A fitted model's guesses for known or invented materials (not calculations).

ML-r2SCAN+rVV10 run on hexagonal Zr₂Te(11-28) (P6₃/mmc) finished: work function = 3.75 eV
ML-r2SCAN run on V (Im-3m), dilute Rh solute finished: heat of solution from its element = -1.70 eV